Surrogate-model predictions for known or invented materials (not simulated directly):

Task: estimate the ML-HSE06+SOC result for GaSb/In0.125Ga0.875As0.5625P0.4375 on GaAs(110) (remark: this method failed a lab check).
Answer: VBM of GaSb relative to In0.125Ga0.875As0.5625P0.4375 1.33 eV

Q: What does ML-r²SCAN+U give for AlFe3(PO4)4 (space group Pm)?
A: The bulk modulus K is 63 GPa.

Q: What does ML-r²SCAN+rVV10 give for monolayer ZrNCl on Co(10-10)?
A: The rigid work of separation is 0.44 J m-2.

Task: estimate the ML-r²SCAN with hybrid band edges result for amorphous Ga0.7Sc0.3O1.29N0.14 on GaN (remark: a learned potential made the glass; this method failed a lab check).
Answer: CBM of Ga0.7Sc0.3O1.29N0.14 relative to GaN 0.77 eV

Task: estimate the ML-r²SCAN+rVV10 on a learned potential's paths result for vacancy-mediated Cd self-diffusion in ordered CdTe0.25Se0.75 (space group P-43m) (ion charge: 2, path: the easiest).
Answer: diffusion energy barrier 0.82 eV

Q: What does ML-HSE06+SOC give for the junction between Si0.78125Ge0.125Sn0.09375 and Si0.59375Ge0.28125Sn0.125, pseudomorphic on GaAs(110) (remark: this method failed a lab check)?
A: The CBM of Si0.59375Ge0.28125Sn0.125 relative to Si0.78125Ge0.125Sn0.09375 is 0.08 eV.

Q: What does an ML model of a calculation of effective masses (r²SCAN on HSE06+D3's structure, without spin-orbit coupling) give for Lu2In4Te9 (space group P21/m)?
A: The avg. mh* is 0.64 mₑ.

Task: estimate the ML-HSE06 result for Mg3GaN3 (space group P1).
Answer: estimated energy band gap 2.45 eV